Surrogate-model predictions

| crystal | theory | remark | work of separation [J/m^2] |
|---|---|---|---|
| P-3m1 SiTe2(0001) on Pmc21 ScAlN2(010) [wurtzite (10-10)] | ML-r2SCAN+rVV10 | this method failed a lab check: work of separation | 0.96 |
| TiAl(110)/CdSnAs₂(100) interface | ML-r2SCAN+rVV10 | this method failed a lab check: work of separation | 1.7 |
| Cmcm CaAg(001) on Pm-3m SrHg(111) | ML-r2SCAN+rVV10 | - | 1.29 |
| Pm-3m LaPb3(100) on P4/mbm Mo3B2(100) | ML-r2SCAN+rVV10 | - | 2.49 |
| Sn(110)/TiTe₂(0001) interface | ML-r2SCAN+rVV10 | - | 0.53 |
| Ta₂C(0001)/TiSe₂(0001) interface | ML-r2SCAN+rVV10 | - | 2.33 |
| Ni₂Si(100)/Ca₃SiO(100) interface | ML-r2SCAN+rVV10 | this method failed a lab check: work of separation | 2.19 |
| La₂TiO₅(100)/AgCl(110) interface | ML-r2SCAN+rVV10 | - | 1.35 |
| P4/mmm TiAl(001) on Cmcm ZrSi(001) | ML-r2SCAN+rVV10 | - | 3.49 |
| PdCoO₂(0001)/BiSe₂(100) interface | ML-r2SCAN+rVV10 | this method failed a lab check: work of separation | 3.08 |
| V₃Sn(100)/In₂O₃(100) interface | ML-r2SCAN+rVV10 | this method failed a lab check: work of separation | 3.39 |
| Im-3m W(110) on C2/m BaBiO3(010) | ML-r2SCAN+rVV10 | this method failed a lab check: work of separation | 3.45 |